Formula; Functional; Remark; Electron barrier [eV]
Pt₂Si(101)/BaMg₂As₂(0001) Schottky contact; ML-r²SCAN+rVV10 with HSE06 band edges; this method failed a lab check; 0.7
Pm(0001)/Y₃TaO₇(100) Schottky contact; ML-r²SCAN+rVV10 with HSE06 band edges; "this method failed a lab check; 4f levels left out"; 0.6
P63/mmc NiSb(0001) on Pnma BaCu2Se2(101); ML-r²SCAN+rVV10 with HSE06 band edges; this method failed a lab check; 0.9
P-6m2 MoC(10-10) on R-3m Sb2Te3(0001); ML-r²SCAN+rVV10 with HSE06 band edges; this method failed a lab check; 0.0
Re(0001)/ZnGa₂Se₄(100) Schottky contact; ML-r²SCAN+rVV10 with HSE06 band edges; this method failed a lab check; 1.4
Ho(101̄0)/hexagonal MoS₂(0001) Schottky contact; ML-r²SCAN+rVV10 with HSE06 band edges; "this method failed a lab check; 4f levels left out"; 0.6
FePt(001)/SrSi₆N₈(100) Schottky contact; ML-r²SCAN+rVV10 with HSE06 band edges; this method failed a lab check; 1.9
V(111)/AlInN₂(010) [wurtzite (10-10)] Schottky contact; ML-r²SCAN+rVV10 with HSE06 band edges; this method failed a lab check; 0.3
Ag(100)/ZnSe(110) Schottky contact; ML-r²SCAN+rVV10 with HSE06 band edges; this method failed a lab check; 1.0
I4/mcm CuAl2(110) on I-42d SiO2(001); ML-r²SCAN+rVV10 with HSE06 band edges; this method failed a lab check; 2.9
P-62m TaN(10-11) on P63/mmc MoS2(0001); ML-r²SCAN+rVV10 with HSE06 band edges; this method failed a lab check; 0.5
TiGe₂(111)/MgCN₂(011̄2) Schottky contact; ML-r²SCAN+rVV10 with HSE06 band edges; this method failed a lab check; 2.9
TiSi₂(001) [Cmcm]/cubic C(100) Schottky contact; ML-r²SCAN+rVV10 with HSE06 band edges; this method failed a lab check; 4.3
Pm-3m MgPd(110) on Fm-3m HfO2(110); ML-r²SCAN+rVV10 with HSE06 band edges; this method failed a lab check; 1.6
Fm-3m TiN(100) on R-3m RbLuS2(10-11); ML-r²SCAN+rVV10 with HSE06 band edges; this method failed a lab check; 0.3
P63/mmc Zr2InN(0001) on R-3m B6P(10-11); ML-r²SCAN+rVV10 with HSE06 band edges; this method failed a lab check; 1.1
Ti₂AlC(0001)/CaZrO₃(010) Schottky contact, coincidence cell 4; ML-r²SCAN+rVV10 with HSE06 band edges; this method failed a lab check; 1.0
P63/mmc Co(0001) on R3c BaB2O4(11-20); ML-r²SCAN+rVV10 with HSE06 band edges; this method failed a lab check; 2.5
Nb(110)/Ba₂ZrS₄(001) Schottky contact; ML-r²SCAN+rVV10 with HSE06 band edges; this method failed a lab check; -1.0
Mn₂Au(110)/tetragonal GeO₂(101) Schottky contact; ML-r²SCAN+rVV10 with HSE06 band edges; this method failed a lab check; 0.6
LaRh(010)/B₂O₃(011̄1) Schottky contact; ML-r²SCAN+rVV10 with HSE06 band edges; this method failed a lab check; 2.5
IrO₂(110)/Ga₄GeO₈(001) Schottky contact; ML-r²SCAN+rVV10 with HSE06 band edges; this method failed a lab check; 1.8
Ca(111)/MgIn₂S₄(100) Schottky contact; ML-r²SCAN+rVV10 with HSE06 band edges; this method failed a lab check; 0.0
Hf(101̄1)/MgBr₂(0001) Schottky contact; ML-r²SCAN+rVV10 with HSE06 band edges; this method failed a lab check; 0.7